Estimated by a model fitted to DFT

layered boron nitride-type BN (0001) with a Cu3Au (111) overlayer / ML-predicted r2SCAN+rVV10 (remark: this method failed its lab check) / ideal work of separation 0.5 J/m2
TiSe2 (0001) [P-3m1]/SrMg2N2 (0001) [P-3m1] / ML-predicted r2SCAN+rVV10 (remark: this method failed a lab check: work of separation) / ideal work of separation 0.9 J/m2
Fddd TiSi2(010) on P63/mmc Na3P(0001) / ML-predicted r2SCAN+rVV10 (remark: this method failed a lab check: work of separation) / ideal work of separation 1.3 J/m2
ZrRh3 (111) [Pm-3m]/MoSe2 (0001) [P6_3/mmc] / ML-predicted r2SCAN+rVV10 (remark: this method failed a lab check: work of separation) / ideal work of separation 1.8 J/m2
DyH2 (111) [Fm-3m]/PdCu3 (100) [Pm-3m] / ML-predicted r2SCAN+rVV10 / ideal work of separation 2.5 J/m2
Pnma Pt2Ge3(100) on P21/m V2O5(001) / ML-predicted r2SCAN+rVV10 (remark: this method failed a lab check: work of separation) / ideal work of separation 1.7 J/m2
CrO2 (100) [P4_2/mnm]/LaCd (100) [Pm-3m] / ML-predicted r2SCAN+rVV10 / ideal work of separation 4 J/m2
SrZrO3 (010) [Pnma]/SnSe (010) [Cmcm] / ML-predicted r2SCAN+rVV10 / ideal work of separation 0.9 J/m2